Rough figures, taken from calculations and perturbed at random.

Method: approximate HSE06 hybrid DFT; property: binding energy (positive if they attract) (between neutral defects); structure: In on Hf's site next to Nb on Hf's site in monoclinic HfO2 (P21/c); value: 3.73 eV.
For the binding energy (positive if they attract) (between neutral defects) for the Nb_Hf–Nᵢ pair in monoclinic HfO₂ (P2₁/c) (remark: Nb_Hf–N_i can rearrange into a lower defect; N_i can rearrange into a lower defect), the approximate HSE06 hybrid DFT value is 1.57 eV.
With exchange and correlation described by approximate HSE06 hybrid DFT, the binding energy (positive if they attract) (between neutral defects) for the C_S–F_S pair in molybdenite (MoS₂) (P6₃/mmc) is about 0.21 eV.
The predicted binding energy (positive if they attract) (between neutral defects) for the B_N–B_N pair in hexagonal BN, using approximate HSE06 hybrid DFT, is about 2.66 eV.
The short answer is that the approximate HSE06 hybrid DFT binding energy (positive if they attract) (between neutral defects) for the C_N–O_N pair in β-Si₃N₄ (remark: the host may rearrange around O_N(0)) is 2.30 eV.
Result for the N_O–Hᵢ pair in rutile GeO₂, approximate HSE06 hybrid DFT level, binding energy (positive if they attract) (between neutral defects): about 3.83 eV.
The short answer is that the approximate HSE06 hybrid DFT binding energy (positive if they attract) (between neutral defects) for the Al_Zn–V_Zn pair in sphalerite (ZnS) is about 3.5 eV.
Density functional theory with approximate HSE06 hybrid DFT puts the binding energy (positive if they attract) (between neutral defects) for the Al_Ge–Sb_Ge pair in argutite (GeO₂) at about 3.8 eV.
Approximate HSE06 hybrid DFT predicts the binding energy (positive if they attract) (between neutral defects) for the N_S–Ta_W pair in tungstenite (WS₂) (P6₃/mmc) to be about -0.45 eV.
The predicted binding energy (positive if they attract) (between neutral defects) for B on Ga's site next to N on As's site in zinc-blende GaAs (F-43m), using approximate HSE06 hybrid DFT, is about -0.3 eV.
Checked the approximate HSE06 hybrid DFT binding energy (positive if they attract) (between neutral defects) for C on O's site next to In on Hf's site in monoclinic HfO2 (P21/c) and got 3.05 eV.
